A fitted model's guesses for materials that may not exist

ML-r2SCAN+rVV10 predicts that a (100)-oriented surface of WO$_{3}$ (tungstia) (space group Pnma) (from the bulk band edges) has a conduction band minimum below the vacuum level of 6.72 eV.